{"compound": "YIr in contact with O-terminated diamond (110)", "method": "ML-r2SCAN with HSE06 band edges", "remark": "this method failed a lab check", "electron injection barrier [eV]": 3.87}
{"compound": "Sr3PbSn4O12", "space_group": "P4mm", "method": "ML-DFT (r2SCAN)", "ion-clamped dielectric constant (r²SCAN)": 4.35}